ML-r2SCAN gives intermetallic Ta$_{2}$MoRh (P4/mmm) a volume of 16 Å³/atom.